Learned estimates of DFT results for known or invented materials (not calculations):

[ML-r2SCAN with HSE06 band edges] C-type erbium disilicate, Si vacancy (remark: further charges may be stable; 4f levels left out): transition level above valence band (+1/0) = 2.33 eV
[ML-DFT-HSE06] Al4C2SeS (space group #82), Se vacancy (remark: further charges may be stable): transition level above valence band (+1/0) = 1.64 eV
[ML-r2SCAN+rVV10 with HSE06 band edges] MgCdSe2 (space group #115), Nd on the Cd site (remark: further charges may be stable; 4f levels left out): transition level above valence band (+1/0) = 2.48 eV
[ML-DFT-HSE06] Rb3AuGe4 (space group #59), Pb on the Ge site (remark: further charges may be stable): transition level above valence band (+1/0) = 0.01 eV
[ML-r2SCAN+rVV10 with HSE06 band edges] strontium sulfide (space group #225), vanadium on the Sr site (remark: further charges may be stable): transition level above valence band (+1/0) = 1.68 eV
[ML-PBE0] boron nitride (space group #194), Si on the B site (remark: further charges may be stable): transition level above valence band (+1/0) = 3.28 eV
[ML-DFT-HSE06] Na2ThAs2 (space group #164), antisite As on the Th sublattice (remark: further charges may be stable): transition level above valence band (+1/0) = 0.71 eV
[ML-r2SCAN+rVV10 with HSE06 band edges] GeV4S8 (space group #119), Ir on the Ge site (remark: further charges may be stable): transition level above valence band (+1/0) = 0.58 eV
[ML-r2SCAN+rVV10 with HSE06 band edges] Ba2CrNpS6 (space group #12), Co on the Np site (remark: further charges may be stable): transition level above valence band (+1/0) = 0.39 eV
[ML-r2SCAN with HSE06 band edges] Ca3Ga2P4 (space group C2/c), La on Ca's site (remark: further charges may be stable): transition level above valence band (+1/0) = 1.53 eV
[ML-r2SCAN with HSE06 band edges] luzonite-type Ga3InAs4, antisite As on the Ga sublattice (remark: further charges may be stable): transition level above valence band (+1/0) = 0.73 eV
[ML-r2SCAN with HSE06 band edges] Cs3IO5 (space group #63), Ba on the Cs site (remark: further charges may be stable): transition level above valence band (+1/0) = 2.88 eV
[ML-r2SCAN with HSE06 band edges] lithium dimolybdate (space group #2), O vacancy (remark: further charges may be stable): transition level above valence band (+1/0) = 4.05 eV
[ML-DFT-HSE06] DyBi2O4I (space group #123), H at an interstitial site (remark: further charges may be stable; 4f levels left out): transition level above valence band (+1/0) = 2.13 eV
[ML-r2SCAN+rVV10 with HSE06 band edges] chalcopyrite magnesium germanium phosphide, Sc on the Mg site (remark: further charges may be stable): transition level above valence band (+1/0) = 1.77 eV
[ML-DFT-HSE06] KTlO2 (space group #166), F on the O site (remark: further charges may be stable): transition level above valence band (+1/0) = 2.06 eV